Predictions of a model fitted to DFT for real and hypothetical materials:

Crystal, Space group, Method, Remark, Theoretical minimum κL [W/mK]
Y6MnAl2, Im-3m, ML-r²SCAN, "probably metallic, and in good metals electrons carry most of the heat", 0.613
Li3Ag3Sn2, "R3m, No. 160", ML-r²SCAN, "probably metallic, and in good metals electrons carry most of the heat", 0.578
CuPdFe2Cr8S16, R3m, ML-r²SCAN, "probably metallic, and in good metals electrons carry most of the heat", 0.97
CdSe, Fm-3m, ML-r²SCAN, -, 0.563
Rb2U3Fe3WO16, "I-4m2, No. 119", ML-r2SCAN+U, -, 0.97
Se14H22Cu3O16Te2, "P-1, No. 2", ML-r2SCAN+rVV10, -, 0.623
Ta2Mo3Ir, "P-3m1, No. 164", ML-r²SCAN, "probably metallic, and in good metals electrons carry most of the heat", 0.98
Ba2CuO2F2, "Pc, No. 7", ML-r²SCAN, -, 0.792
SrU2S5, P21/c, ML-r²SCAN, -, 0.616
SrZn3Ga, "I4mm, No. 107", ML-r²SCAN, "probably metallic, and in good metals electrons carry most of the heat", 0.653
YZr4Rh5, "P4/mmm, No. 123", ML-r²SCAN, "probably metallic, and in good metals electrons carry most of the heat", 0.669
Ba6Ca3La3Mn8Pd4, "R-3m, No. 166", ML-r²SCAN, "probably metallic, and in good metals electrons carry most of the heat", 0.338
SrNiS3, "C2/m, No. 12", ML-r²SCAN, -, 0.595
Zn3MoN4, "Pmn21, No. 31", ML-r²SCAN, -, 1.37
DyRhZn, "P-62m, No. 189", ML-r²SCAN, "probably metallic, and in good metals electrons carry most of the heat", 0.623
Hf2Zr5Al5V6Ni6, P-1, ML-r²SCAN, "probably metallic, and in good metals electrons carry most of the heat", 1.08
ScSbSe2, "R-3m, No. 166", ML-r2SCAN+rVV10, "probably metallic, and in good metals electrons carry most of the heat", 0.471
La2Ni3PtSi4, "P-4m2, No. 115", ML-r²SCAN, "probably metallic, and in good metals electrons carry most of the heat", 0.97
Sr3Ca3Ga4Ag4Pt4, Pmc21, ML-r²SCAN, "probably metallic, and in good metals electrons carry most of the heat", 0.497
Ba6Ca2In3Ga3, "P-3, No. 147", ML-r²SCAN, "probably metallic, and in good metals electrons carry most of the heat", 0.300
ZrRuCSb, "P-3m1, No. 164", ML-r²SCAN, "probably metallic, and in good metals electrons carry most of the heat", 0.89
Y9MgAl9Au9, "Pbcm, No. 57", ML-r²SCAN, "probably metallic, and in good metals electrons carry most of the heat", 0.678
LaGa2, "Imma, No. 74", ML-r²SCAN, "probably metallic, and in good metals electrons carry most of the heat", 0.656
CsMoTcO7, "Pmn21, No. 31", ML-r2SCAN+U, -, 0.549
SrBiO(GaO3), "Pnma, No. 62", ML-r²SCAN, -, 0.803
ScNiCuGe, F-43m, ML-r²SCAN, "probably metallic, and in good metals electrons carry most of the heat", 0.92
Sr4Hf5Bi2SbSe9, "Cmce, No. 64", ML-r2SCAN+rVV10, "probably metallic, and in good metals electrons carry most of the heat", 0.495
AgSnPd3Au, "P4/mmm, No. 123", ML-r²SCAN, "probably metallic, and in good metals electrons carry most of the heat", 0.634
Ca4IrBi3, "Cmmm, No. 65", ML-r2SCAN+rVV10, "probably metallic, and in good metals electrons carry most of the heat", 0.385
Y4Nb6AgAu, "P1, No. 1", ML-r²SCAN, "probably metallic, and in good metals electrons carry most of the heat", 0.612
V3Ta2Nb2, "C2/m, No. 12", ML-r²SCAN, "probably metallic, and in good metals electrons carry most of the heat", 0.777
La2SiO4(CN2), "P-42m, No. 111", ML-r²SCAN, -, 1.13